Estimates from a network trained on simulations (not first-principles results):

[ML-r²SCAN+rVV10] Cu (001) in contact with Ti2N (111) (anti-rutile structure) (remark: this method failed a lab check): work of separation = 2.9 J/m^2
[ML-r²SCAN] Ta5WSn2 [Immm]: estimated band gap Eg = 0.0 eV
[ML-r²SCAN+rVV10 with HSE06 band edges] Bi(0001) on Sr-ended SrHfO3(010) (orthorhombic perovskite structure): Schottky barrier to the conduction band = 3.6 eV
[ML-r²SCAN] amorphous Fe83Hf17 oxide (remark: a learned potential made the glass): static dielectric constant = 16